Estimated by a model fitted to DFT

Calculations on the first-neighbour pair formed by substitutional Zn on the In site and Fe on the In sublattice in bixbyite In2O3 with ML-HSE06 yield a binding energy (positive if they attract) (Fe_In(0) + Zn_In(-1) → Fe_In–Zn_In(-1)) of 0.05 eV.

Calculations on the 1NN complex of the Al_Ga substitutional defect with the Mo-on-Ga substitution in β-Ga2O3 with surrogate HSE06 yield a binding energy (positive if they attract) (Fermi level at mid-gap) of -0.02 eV.

With ML-estimated HSE06, we obtain for the I_O-Ti_Hf complex in HfO2 in Pca21 a charge-conserving binding energy for I_O(-1) + Ti_Hf(-2) → I_O–Ti_Hf(-3) of 0.69 eV.

Calculations on the Cu_Al-N_i pair in rhombohedral LaAlO3 in R-3c with ML-estimated HSE06 yield a binding energy (positive if they attract) (Fermi level at mid-gap) of 0.83 eV.

Calculations on Ge substituting for Sc immediately neighbouring a single S atom replacing O in bixbyite Sc2O3 with ML-HSE06 yield a charge-neutral pair binding energy of 1.07 eV.

Calculations on a complex of one Na atom in an interstitial position and one Ag atom in place of a host Si atom at nearest-neighbour separation in silicon with ML-HSE06 yield a binding energy (attraction positive) for Ag_Si(-2) + Na_i(+1) + e⁻ → Ag_Si–Na_i(-2) of 1.14 eV.

With surrogate HSE06, we obtain for Sc on B's site next to a vacancy of As in zinc-blende BAs an association energy for Sc_B(0) + v_As(-1) → Sc_B–v_As(-1) of 1.95 eV.

Calculations on the 1NN complex of the Al_N substitutional defect with the C-on-N substitution in wurtzite AlN with ML-predicted HSE06 yield a binding energy (positive if they attract) (Fermi level at the valence band's top) of 0.3 eV.

Calculations on the first-neighbour pair formed by a single C interstitial and Ti on the Si sublattice in β-Si3N4 in P63/m with ML-predicted HSE06 yield a binding energy (positive if they attract) (Fermi level at the conduction band's bottom) of -0.57 eV.

Calculations on a complex of O at an interstitial site and As on the B sublattice at nearest-neighbour separation in hexagonal BN with ML-estimated HSE06 yield a complex binding energy, As_B(+1) + O_i(0) → As_B–O_i(+1) of 2.32 eV.

Calculations on an empty Sb lattice site immediately neighbouring C substituting for Ga in zinc-blende GaSb with surrogate HSE06 yield a neutral-state association energy of 1.32 eV.

With ML-estimated HSE06, we obtain for a nearest-neighbor pair of interstitial Cr and a S_P substitution in zinc-blende InP a binding energy for S_P(+1) + Cr_i(0) → S_P–Cr_i(+1) of 0.13 eV.

With estimated HSE06, we obtain for the Fe_W substitutional defect and one P atom in place of a host Se atom side by side in bulk 2H-WSe2 a charge-conserving binding energy for Fe_W(0) + P_Se(-1) → Fe_W–P_Se(-1) of 0 eV.

With ML-predicted HSE06, we obtain for interstitial Ge next to B on the Si sublattice in SiGe, ordered as zinc blende (the real alloy is random) a binding energy (positive if they attract) (Fermi level at the valence band's top) of 1.27 eV.

Calculations on C on Cu's site next to Na on Cu's site in Cu2O in Pn-3m with ML-estimated HSE06 yield a Fermi-level-dependent binding energy at the valence band's top of 0.55 eV.

Calculations on an interstitial Be atom with O at an interstitial site as its nearest neighbour in 4H-SiC with ML-HSE06 yield a charge-neutral pair binding energy of 2.09 eV.

Calculations on an extra Li atom between lattice sites adjacent to the Fe interstitial in α-quartz SiO2 with estimated HSE06 yield a defect-pair binding energy for Fe_i(+1) + Li_i(+1) → Fe_i–Li_i(+2) of -1.11 eV.

Calculations on the 1NN complex of B at a site normally held by Zn with interstitial F in InGaZnO4 in P2/m (an ordered alloy) with ML-predicted HSE06 yield a binding energy of the +1 complex of 0.67 eV.

Calculations on C on the Hf sublattice next to the Se_O substitutional defect in HfZrO4 in Pc (an ordered alloy) with ML-HSE06 yield a complex binding energy, C_Hf(+2) + Se_O(+4) → C_Hf–Se_O(+6) of 4.06 eV.

With ML-estimated HSE06, we obtain for a single Be atom replacing Cd and a vacant Te site on neighbouring sites in zinc-blende CdTe a pair binding energy (Be_Cd(0) + v_Te(+2) → Be_Cd–v_Te(+2)) of 0.04 eV.

Calculations on a single Si atom replacing N immediately neighbouring C substituting for N in wurtzite GaN with ML-estimated HSE06 yield a defect-pair binding energy for C_N(+1) + Si_N(+3) → C_N–Si_N(+4) of 2.93 eV.

With estimated HSE06, we obtain for the 1NN complex of an extra Fe atom between lattice sites with one Ta atom in place of a host Ga atom in zinc-blende GaAs in F-43m a binding energy for Ta_Ga(+1) + Fe_i(0) → Ta_Ga–Fe_i(+1) of 0.29 eV.

Calculations on N substituting for O and Ag on the Be sublattice side by side in wurtzite BeO in P63mc with ML-HSE06 yield a pair binding energy for a Fermi level at the conduction band's bottom of -0.95 eV.

Calculations on a vacancy of C next to interstitial Mn in C in Fd-3m with ML-predicted HSE06 yield a binding energy (positive if they attract) (v_C(-1) + Mn_i(0) → v_C–Mn_i(-1)) of 8.04 eV.